amorphous (HfO2)0.98(B2O3)0.02 by ML-r²SCAN+rVV10 (remark: a learned potential made the glass) → Young's modulus 149 GPa
NbCoRu2 (space group Amm2) by ML-r2SCAN → shear modulus 99 GPa
CoInSn4 (space group C2/c), (100) surface by ML-r2SCAN → work function 4.16 eV
BaCaAgAuO4 (space group P-1) by ML-r2SCAN → mean lattice thermal conductivity with one isotope of each element at 300 K by the Boltzmann equation in r2SCAN 2.93 W/(m K)
interface of InxGa1−xAs (x = 0.75) with GaAs grown on InP(001) by ML-HSE06 + SOC (remark: this method failed a lab check) → hole barrier from the first layer into the second -0.09 eV
NaBa2La2AsS4 (space group C2/m) by ML-r²SCAN+rVV10 (remark: without LO-TO splitting) → highest zone-center phonon 260 cm⁻¹
Co3Tc2Ge7S3O15 (space group Pca21) by ML-r2SCAN → electron effective mass 11.1 electron masses
CoNi (space group C2/m), (001) surface by ML-r2SCAN → work function 4.61 eV
Al2RhBO6 (space group Pna21) by ML-r²SCAN+U → formation energy -2.58 eV per atom
In0.3125Al0.6875N/Mg0.125Cd0.1875Zn0.6875O on ZnO(10−10) by ML-HSE06 + SOC (remark: this method failed a lab check) → electron barrier from the first layer into the second -0.44 eV
monolayer SnSe2 on Al(110) by ML-r²SCAN+rVV10 → unrelaxed work of separation 5.99 J/m²
interface of GaAs1−xSbx (x = 0.5625) with Al0.4375Ga0.5625As0.4375Sb0.5625 grown on GaSb(001) by ML-HSE06 + SOC (remark: this method failed a lab check) → electron barrier from the first layer into the second 0.43 eV
TlBe2TaSb2O10 (space group Cmcm) by ML-r2SCAN → formation energy -2.17 eV per atom
Cu2WO4 (space group Fd-3m) by ML-r2SCAN → electronic permittivity 7.58
amorphous Ge18As32S50 by ML-HSE06 (remark: a learned potential made the glass) → predicted gap without tail states 2.46 eV
Sr3Ge2Te6 (space group R-3c), (10-14) surface by ML-r2SCAN → ionization energy 4.81 eV